{"compound": "IrGa2(100) surface", "space_group": "P4/mmm", "method": "ML-RPBE", "RPBE-calculated adsorption energy E_ads for OH [eV]": -0.17}
{"compound": "Rh3ScBi2", "space_group": "Cmcm", "system": "(100) surface", "method": "ML-r2SCAN meta-GGA", "r2SCAN-calculated adsorption energy E_ads for H2O [eV]": -0.54}
{"compound": "MgInGa3(010) surface", "space_group": "P21/c", "method": "ML-RPBE", "DFT-RPBE adsorption energy E_ads of O [eV]": -0.61}
{"compound": "discandium carbide (Sc2C)", "space_group": "C2/c", "system": "(10-2) facet", "method": "an ML model of the study of adsorption in HSE06+D4 (starting from r2SCAN's structures)", "E_ads of CO (HSE06+D4) [eV]": -3.67}
{"compound": "La8P3OS4", "space_group": "R-3m", "system": "(01-12) surface", "method": "an ML model of the study of adsorption in HSE06+D4 (starting from r2SCAN's structures)", "ΔE_F* (HSE06+D4) [eV]": -2.53}
{"compound": "AlMo4N5(001) surface", "space_group": "Cmcm", "method": "ML-RPBE", "DFT-RPBE adsorption energy E_ads of N [eV]": -0.13}
{"compound": "Mn4AlFeCoSi4(11-20) surface", "space_group": "R3m", "method": "ML-r2SCAN meta-GGA", "Ead of O using r²SCAN [eV]": -1.16}
{"compound": "ScFe24Si8Sn7(11-2) surface", "space_group": "P21/c", "method": "an ML model of the study of adsorption in HSE06+D4 (starting from r2SCAN+rVV10's structures)", "ΔE_O* (HSE06+D4) [eV]": -1.13}
{"compound": "Pd3Zn(111) surface", "space_group": "Pm-3m", "method": "ML-RPBE", "DFT-RPBE adsorption energy E_ads of H [eV]": -0.37}
{"compound": "Ca2CuAl(0001) surface", "space_group": "R3m", "method": "ML-RPBE", "DFT-RPBE adsorption energy E_ads of H [eV]": -0.49}
{"compound": "Sr3Sn2O7(001) surface", "space_group": "I4/mmm", "method": "ML-r2SCAN meta-GGA", "Ead of N using r²SCAN [eV]": 2.66}
{"compound": "Ba2VS4(101) surface", "space_group": "I4/mmm", "method": "ML-RPBE", "DFT-RPBE adsorption energy E_ads of H [eV]": 0.04}
{"compound": "ScGeSi(116) surface", "space_group": "I41/amd", "method": "ML-RPBE", "DFT-RPBE adsorption energy E_ads of O [eV]": -1.20}
{"compound": "Ni3Pt13(001) surface", "space_group": "Amm2", "method": "ML-r2SCAN meta-GGA", "Ead of O using r²SCAN [eV]": 1.27}
{"compound": "MgRhIrZn(111) surface", "space_group": "F-43m", "method": "ML-RPBE", "DFT-RPBE adsorption energy E_ads of O [eV]": 0.02}
{"compound": "La3Al2Fe3Co4Ge5(321) surface", "space_group": "Im-3m", "method": "ML-RPBE", "RPBE-calculated adsorption energy E_ads for CO [eV]": -1.96}
{"compound": "Ca2Ni6SiC(001) surface", "space_group": "I4/mmm", "method": "an ML model of the study of adsorption in HSE06+D4 (starting from r2SCAN's structures)", "E_ads of NH3 (HSE06+D4) [eV]": -1.03}
{"compound": "LiSrO(001) surface", "space_group": "P4/nmm", "method": "ML-RPBE", "DFT-RPBE adsorption energy E_ads of N [eV]": 0.07}
{"compound": "ThTiC(111) surface", "space_group": "P4/nmm", "method": "ML-r2SCAN meta-GGA", "Ead of Cl using r²SCAN [eV]": -3.18}
{"compound": "BaFe2Se4(100) surface", "space_group": "I422", "method": "an ML model of the study of adsorption in HSE06+D4 (starting from r2SCAN's structures)", "ΔE_S* (HSE06+D4) [eV]": 0.36}
{"compound": "Ca6RhSb2(11-20) surface", "space_group": "P-62m", "method": "ML-RPBE", "DFT-RPBE adsorption energy E_ads of N [eV]": -0.83}
{"compound": "AgInHfS4", "space_group": "P2/m", "system": "(001) surface", "method": "ML-RPBE", "DFT-RPBE adsorption energy E_ads of N [eV]": 2.11}
{"compound": "AlMg2O6(110) surface", "space_group": "P42/mnm", "method": "an ML model of the study of adsorption in HSE06 (starting from r2SCAN+rVV10's structures)", "CO adsorption energy (HSE06) [eV]": -1.33}
{"compound": "Mg12Nb5V18W10(001) surface", "space_group": "Cm", "method": "ML-r2SCAN meta-GGA", "r2SCAN-calculated adsorption energy E_ads for CO [eV]": -0.84}